A machine-learned model estimated all of the following values to approximate the stated functional; they are not calculations or measurements. Some random noise has been added.

For the H_i defect bound to a dopant-vacancy complex of composition Mg2V in Si (Fd-3m) (remark: all defects neutral), we find the surrogate HSE06 incremental interstitial binding energy to be 2.1 eV.
For the 1NN complex of a single W interstitial with the Ru interstitial in silicon (remark: all defects neutral), the defect-defect binding energy at the surrogate HSE06 level of theory is 1.2 eV.
Within the surrogate HSE06 approximation, the defect-pair binding energy (all species neutral, positive for attraction) for the W_Si substitutional defect adjacent to the Au_Si substitutional defect in silicon takes the value 0.3 eV.
With the surrogate HSE06 functional, the cluster binding energy (isolated neutral vacancy and dopants minus the neutral cluster) for a vacancy decorated with two Sn and one S on adjacent substitutional sites in Ge (Fd-3m) works out to 3.10 eV.
[surrogate HSE06] The pair binding energy (neutral charge states, negative if unbound) for the first-neighbour pair formed by a vacancy left by a missing Si atom and As occupying one Si site in SiGe, ordered as zinc blende (the real alloy is random) is 1.3 eV.
We report the surrogate HSE06 interstitial-to-cluster binding energy for the O interstitial bound to the S4V complex in germanium (remark: all defects neutral) as 1.1 eV.
The defect-pair binding energy (all species neutral, positive for attraction) that surrogate HSE06 assigns to the F_Si substitutional defect as a nearest neighbour of La on a host lattice site in Si (Fd-3m) is 4.2 eV.
System: a substitutional Bi atom and a substitutional Bi atom on neighbouring sites in Ge (Fd-3m); functional: surrogate HSE06; binding energy (drop in energy from two distant neutral defects to one neutral pair): 0.0 eV.
Surrogate HSE06 | a single Zn interstitial next to a substitutional Mn atom in germanium | pairing energy (isolated neutral defects minus neutral pair, positive if bound) | 1.5 eV
Here the defect binding energy (pair and separate parts all uncharged, positive means bound) for a complex of W substituting for Ge and one Ru atom in place of a host Ge atom at nearest-neighbour separation in germanium is given by surrogate HSE06 as 1.6 eV.
With exchange and correlation described by surrogate HSE06, the interstitial-to-cluster binding energy for one Cl atom in an interstitial position added to the Te4V complex in silicon (remark: all defects neutral) is 1.1 eV.
When silicon containing an interstitial Li atom attached to a monovacancy with four Al substituted in its first shell is treated with surrogate HSE06, the trap binding energy (last interstitial only, all species neutral, positive if trapped) is 1.0 eV.
For the Y_Ge substitutional defect and a single Ga atom replacing Si in adjacent positions in the SiGe, ordered as zinc blende (the real alloy is random) lattice, surrogate HSE06 gives the pair binding energy (neutral charge states, negative if unbound) as about 0.62 eV.
We report the surrogate HSE06 pair binding energy (neutral charge states, negative if unbound) for the first-neighbour pair formed by substitutional Zr on the Si site and a single Fe atom replacing Si in silicon as about 1.39 eV.
For the interstitial-to-cluster binding energy of one C atom in an interstitial position attached to a monovacancy with four Te substituted in its first shell in silicon (remark: all defects neutral), surrogate HSE06 yields 1.1 eV.
Entry for the complex formed when an interstitial Fe atom joins a dopant-vacancy complex of composition P2V in silicon (remark: all defects neutral): surrogate HSE06 interstitial trapping energy = 3.64 eV.
With surrogate HSE06, the interstitial binding energy (relative to the existing neutral cluster and a distant neutral interstitial, positive if bound) for a monovacancy with three As substituted in its first shell in Si (Fd-3m) with interstitial Pd attached is 2.6 eV.
